The numbers that follow are not calculations or measurements: all are machine-learned estimates of what the specified method would give. Some random noise has been added.

Here the pair binding strength (energy by which the neutral pair lies below its separate neutral constituents) for the nearest-neighbour configuration of the Ag_i defect and Zr at an interstitial site in SnO is given by ML-estimated HSE06 as 0.64 eV.
Note that the ML-estimated HSE06 neutral complex binding energy for the first-neighbour pair formed by a single B interstitial and Cl on the N sublattice in cubic BN is -0.2 eV.
ML-estimated HSE06 puts the pair binding energy for an interstitial Sc atom and the S_Se substitutional defect side by side in zinc-blende ZnSe (remark: all defects neutral) at 0.82 eV.
We consider the nearest-neighbour pair of the Au_Mg substitutional defect and O at an interstitial site in rock-salt MgO, for which the ML-estimated HSE06 binding energy (cost of moving the two defects far apart, all species neutral) is 0.9 eV.
The ML-estimated HSE06 value of the pair dissociation energy (energy needed to split the neutral pair into isolated neutral defects) for the 1NN complex of Sr at a site normally held by Al with interstitial C in θ-Al2O3 is about 3.21 eV.
Turning to a defect pair in bulk 2H-MoS2 with the Mg_Mo substitutional defect next to Y at a site normally held by Mo, the ML-estimated HSE06 complex binding energy (sum of the two neutral formation energies minus that of the neutral pair) amounts to 0.4 eV.
The entry for the first-neighbour pair formed by the B monovacancy and Ca substituting for B in zinc-blende BAs records the ML-estimated HSE06 binding energy (neutral pair relative to its separate neutral parts, positive if bound) as 3.6 eV.
ML-estimated HSE06 predicts the binding energy (neutral pair relative to its separate neutral parts, positive if bound) for N at a site normally held by S and Zn at a site normally held by W on neighbouring sites in monolayer WS2 to be 1.29 eV.
When the product of an adsorbed F atom falling into a vacant Te site in monolayer MoTe2 (remark: all defects neutral) is treated with ML-estimated HSE06, the binding energy is 3.0 eV.
